Surrogate-model predictions

Task: estimate the ML-predicted r2SCAN+rVV10 result for P6/mmm YSi2(11-20) on Im-3m W(111).
Answer: separation work 3.5 J/m²

Q: What does ML-predicted r2SCAN+rVV10 give for NbAs(103)/CoGa(111)?
A: The separation work is 3 J/m².

Task: estimate the ML-predicted r2SCAN+rVV10 result for RuAl(110) on Sc2Si2O7(110) (thortveitite structure) (remark: this method failed a lab check: a work of adhesion's change between two substrates).
Answer: ideal work of separation (W_sep) 1.1 J/m²

Task: estimate the ML-predicted r2SCAN+rVV10 result for hexagonal NbN(10-10)/RuSi(100) (remark: this method failed a lab check: work of separation).
Answer: separation work 2.8 J/m²

Task: estimate the ML-predicted r2SCAN+rVV10 result for MgPd(110)/HoNiSb(110) (remark: this method failed a lab check: work of separation).
Answer: separation work 2.2 J/m²

Task: estimate the ML-predicted r2SCAN+rVV10 result for Im-3m K(100) on Im-3m Ta(110).
Answer: separation work 0.9 J/m²

Task: estimate the ML-predicted r2SCAN+rVV10 result for Cu2ZnSnS4(100)/InPO4(011).
Answer: separation work 1.1 J/m²

Task: estimate the ML-predicted r2SCAN+rVV10 result for I41/amd Sn(100) on P6/mmm YCo5(10-10).
Answer: separation work 3.4 J/m²